Compound  Space group  Functional  Least unscreened plasma energy over polarisations [eV]
MnPd7Be8  Pm-3m  ML-r2SCAN+rVV10  4.99
Ca₃Hf₃Zn₂Ag  P-62m  ML-DFT (r2SCAN)  1.52
Zn6MnGa6  Immm  ML-DFT (r2SCAN)  4.81
Sr2Pd3Cu  R-3m  ML-DFT (r2SCAN)  3.82